Surrogate-model predictions

When a vacancy of Si next to interstitial C in diamond cubic Si in Fd-3m is calculated with estimated HSE06 (remark: shallow levels aren't counted), the trap level Et − Ev (1−/0) is 0.93 eV.
We ran ML-estimated HSE06 on a Ni–Al defect pair (Ni(i)–Al(B)) in h-BN in P63/mmc (remark: shallow levels aren't counted) and found that its trap level Et − Ev (1+/2+) is 0.45 eV.